Machine-learning estimates (not first-principles results)

At the ML-r2SCAN+rVV10 level, C16H20N6O8Zn (space group P-1) shows a hole effective mass of 10.3 m0.
At the ML-r2SCAN+U level, Cs4PuCl7 (space group C2/m) shows a hole effective mass of 45 m0.
At the ML-r2SCAN+U level, AuCoRb2O4 (space group Amm2) shows a hole effective mass of 6.3 m0.
At the ML-r²SCAN level, AlIn3Si4Ag4Se16 (space group P-3m1) shows a hole effective mass of 1.71 m0.
At the ML-r²SCAN level, Cs4LiThAgF12 (space group P-3) shows a hole effective mass of 19.9 m0.
According to ML-r²SCAN, Ta2Te3O14 (space group P21/c) has a hole effective mass of 4.9 m0.
At the ML-r2SCAN+U+rVV10 level, Co2SO3Cl2 (space group P21/m) shows a hole effective mass of 4.1 m0.
According to ML-r²SCAN, SnGa2S4 (space group Cccm) has a hole effective mass of 0.65 m0.
According to ML-r²SCAN, Sn3CaBa5I2O11 (space group C2) has a hole effective mass of 2.16 m0.
According to ML-r²SCAN, Cu2TaAcKN9 (space group Immm) has a hole effective mass of 1.20 m0.
According to ML-r2SCAN+U, Cr2Sr2O7 (space group P-1) has a hole effective mass of 8.1 m0.
According to ML-r²SCAN, Ni3Cu3VCs2Se8 (space group P2/c) has a hole effective mass of 2.52 m0.
According to ML-r2SCAN+U+rVV10, Ni3Ba2Rb2O9 (space group Cm) has a hole effective mass of 9.3 m0.
At the ML-HSE06 with spin-orbit coupling where it matters, averaged at 300 K, over all directions level, GaZnAgS3 (space group Cm) shows an average effective mass of holes with the HSE06 hybrid functional of 0.83 m0.
At the ML-r²SCAN level, DyGaO3 (space group Fddd) shows a hole effective mass of 2.63 m0.
At the ML-r²SCAN level, PtK3F7 (space group Pm) shows a hole effective mass of 16.0 m0.
According to ML-r²SCAN, Al3CuTeS4 (space group C2) has a hole effective mass of 1.89 m0.
According to ML-r2SCAN+rVV10, KSbO3 (space group R-3) has a hole effective mass of 9.8 m0.
According to ML-r2SCAN+rVV10, Ga2N2P3 (space group P-1) has a hole effective mass of 0.73 m0.
According to ML-r2SCAN+U+rVV10, PdTl2Br4 (space group P21/m) has a hole effective mass of 1.34 m0.
At the ML-r²SCAN level, VGaCd2Cs4Se8 (space group P-1) shows a hole effective mass of 4.5 m0.
At the ML-r2SCAN+U level, nickel(II) metavanadate (NiV2O6) (space group C2/m) shows a hole effective mass of 3.6 m0.
According to ML-r2SCAN+U, MoNbCrO6 (space group C2/c) has a hole effective mass of 2.52 m0.
According to ML-r2SCAN+rVV10, FeAg2NaCl6 (space group P1) has a hole effective mass of 3.5 m0.
At the ML-r2SCAN+U level, VLu6Gd2As3O20 (space group Imm2) shows a hole effective mass of 10.6 m0.
According to ML-r2SCAN+rVV10, HfCu2O6 (space group R-3) has a hole effective mass of 4.7 m0.
At the ML-HSE06 with spin-orbit coupling where it matters, averaged at 300 K, over all directions level, Na8SnP4 (space group Fd-3m) shows an average effective mass of holes with the HSE06 hybrid functional of 2.47 m0.
According to ML-r2SCAN+rVV10, PaRbS3 (space group Pm-3m) has a hole effective mass of 0.57 m0.
At the ML-r2SCAN+U level, Mg2Ba2O5 (space group P2/c) shows a hole effective mass of 3.05 m0.
At the ML-r2SCAN+rVV10 level, BeHg2S3 (space group Imm2) shows a hole effective mass of 0.65 m0.
According to ML-r2SCAN+rVV10, C14Br32As6 (space group P-1) has a hole effective mass of 5.2 m0.
At the ML-r²SCAN level, CsRbTeF6 (space group P3) shows a hole effective mass of 12.4 m0.